Estimates from a network trained on simulations for materials that may not exist (not simulated directly).

ML-r²SCAN with HSE06's shift run on amorphous Ge30P5Se65 (remark: a learned potential made the glass; this method failed a lab check) finished: predicted optical band gap (Tauc) = 1.54 eV
ML-r²SCAN with HSE06's shift run on amorphous Sb62Se26S12 (remark: a learned potential made the glass; this method failed a lab check) finished: predicted optical band gap (Tauc) = 0.51 eV
ML-r²SCAN with HSE06's shift run on amorphous Sb30Si16Ti54 (remark: a learned potential made the glass; this method failed a lab check) finished: predicted optical band gap (Tauc) = 2.37 eV
ML-r²SCAN with HSE06's shift run on amorphous Ge25As42Te24Se9 (remark: a learned potential made the glass; this method failed a lab check) finished: predicted optical band gap (Tauc) = 0.68 eV
ML-r²SCAN with HSE06's shift run on amorphous 65.3Al2O3-21.5ZrO2-13.2SiO2 (mol%) (remark: a learned potential made the glass; this method failed a lab check) finished: predicted optical band gap (Tauc) = 5.67 eV
ML-r²SCAN with HSE06's shift run on amorphous 49.6Ga2O3-40SrO-10.4B2O3 (mol%) (remark: a learned potential made the glass; this method failed a lab check) finished: predicted optical band gap (Tauc) = 3.97 eV
ML-r²SCAN with HSE06's shift run on amorphous 52MgO-48TeO2 (mol%) (remark: a learned potential made the glass; this method failed a lab check) finished: predicted optical band gap (Tauc) = 3.88 eV
ML-r²SCAN with HSE06's shift run on amorphous 43.9In2O3-37.4Al2O3-13.1ZnO-5.6Ga2O3 (mol%) (remark: a learned potential made the glass; this method failed a lab check) finished: predicted optical band gap (Tauc) = 2.91 eV
ML-r²SCAN with HSE06's shift run on amorphous Ge36Te37S27 (remark: a learned potential made the glass; this method failed a lab check) finished: predicted optical band gap (Tauc) = 0.72 eV
ML-r²SCAN with HSE06's shift run on amorphous 79Al2O3-21Ta2O5 (mol%) (remark: a learned potential made the glass; this method failed a lab check) finished: predicted optical band gap (Tauc) = 5.08 eV
ML-r²SCAN with HSE06's shift run on amorphous Fe46Ti41Zr13 oxide (remark: a learned potential made the glass; this method failed a lab check) finished: predicted optical band gap (Tauc) = 3.98 eV
ML-r²SCAN with HSE06's shift run on amorphous Ta74La26 oxide (remark: a learned potential made the glass; this method failed a lab check) finished: predicted optical band gap (Tauc) = 4.84 eV
ML-r²SCAN with HSE06's shift run on amorphous In3S82Se15 (remark: a learned potential made the glass; this method failed a lab check) finished: predicted optical band gap (Tauc) = 2.13 eV
ML-r²SCAN with HSE06's shift run on amorphous As19Sb52Te29 (remark: a learned potential made the glass; this method failed a lab check) finished: predicted optical band gap (Tauc) = 0.34 eV
ML-r²SCAN with HSE06's shift run on amorphous 37.9Al2O3-62.1CaO (mol%) (remark: a learned potential made the glass; this method failed a lab check) finished: predicted optical band gap (Tauc) = 5.32 eV
ML-r²SCAN with HSE06's shift run on amorphous 50La2O3-46.2HfO2-3.8Al2O3 (mol%) (remark: a learned potential made the glass; this method failed a lab check) finished: predicted optical band gap (Tauc) = 5.28 eV